These notes report only estimates from a machine-learned model of what the named methods would give, not calculations or measurements. Some random noise has been added.

Property: association energy (energy released on pairing) for neutral defects; system: an interstitial nickel atom complexed with a tungsten substitutional on silicon in zinc blende SiGe (ordered alloy); ML-HSE06 hybrid DFT value: 1.1 eV.
Property: film-substrate work of separation (including relaxation, with the impurity remaining on the surface where it is more stable); system: a film of Cu(111) on ZrO2-terminated BaZrO3(001) with Zr at a coverage of 0.55 ML at the interface (remark: this method failed a lab check: a work of adhesion's change between two substrates); ML-r2SCAN+rVV10 value: 2.2 J m-2.
We consider a pair made of substitutional F on the Te site and substitutional Ti on the Zn site in cubic TeZn, for which the ML-HSE06 hybrid DFT complex binding energy (neutral defects, positive = bound) is 1.3 eV.
For the Pb(111)/baddeleyite-structured ZrO2(-111) boundary decorated with S at 3.8 atoms per nm² (remark: not checked against measurements), ML-r2SCAN meta-GGA gives the film-substrate work of separation (including relaxation, with the impurity remaining on the surface where it is more stable) as 0.5 J m-2.
With exchange and correlation described by ML-r2SCAN+rVV10, the work of separation (relaxed separated slabs minus the joined interface, per unit area, with the impurity on its preferred side) for Ni(001)/zinc blende-structured SiC(110) with 4.7 atoms of C per square nanometre between film and substrate (remark: this method failed its lab check) is 3.2 J m-2.
For the relaxed work of separation (impurity left on the energetically preferred surface) for an overlayer of Pt(001) on tetragonal zirconia-structured ZrO2(001) with 1.4e15 O atoms per square centimetre at the buried interface (remark: not checked against measurements), the ML-r2SCAN meta-GGA value is 0.2 J m-2.
The predicted E_bind for neutral defects (positive means attraction) for Znᵢ-V_Be in bromellite (BeO), using ML-HSE06 hybrid DFT, is 11.5 eV.
The ML-r2SCAN+rVV10 value of the relaxed work of adhesion for an overlayer of In(101) on B-terminated Mo2B(001) with 12.0 C atoms per square nanometre at the buried interface (remark: this method has passed no lab check, and failed one on pairs that react) is 1.1 J m-2.
Result for a vacancy of In next to Ni on In's site in bixbyite In2O3 (Ia-3), ML-HSE06 hybrid DFT level, association energy (neutral defects, positive if bound): 1.0 eV.
Modelling Ge on the Si sublattice at the TiPt3/Si(111) interface (remark: an idealized interface) with ML-r2SCAN meta-GGA, one finds that the dopant segregation energy is -0.21 eV.
For the work of separation (relaxed separated slabs minus the joined interface, per unit area, with the impurity on its preferred side) of the Pd(111)/NbN(001) boundary decorated with 6.2 C atoms per square nanometre (remark: not checked against measurements), ML-r2SCAN meta-GGA yields about 1.9 J m-2.
In ML-r2SCAN meta-GGA, the energy of segregation (dopant at the optimal interface site minus dopant in the semiconductor) associated with a single Sn atom replacing Si at the Si(110) face beneath a layer of TiPt8 (remark: an idealized interface) is -0.3 eV.
For Nb at an interstitial site in the interfacial region of HfN/Si(111) (remark: an idealized interface), the interfacial segregation energy (energy at the preferred interface site, taking the semiconductor interior as zero) at the ML-r2SCAN meta-GGA level of theory is -0.66 eV.
Modelling a single N interstitial located at the SiGe(100)/Gd (hcp) boundary (remark: an idealized interface) with ML-r2SCAN meta-GGA, one finds that the interfacial dopant segregation energy is -4.4 eV.
Within the ML-r2SCAN+rVV10 approximation, the relaxed work of adhesion for Ag(111)/Ni2B(112) with 1.1e15 atoms/cm² of Cl between film and substrate (remark: this method has passed no lab check, and failed one on pairs that react) takes the value 1.6 J m-2.
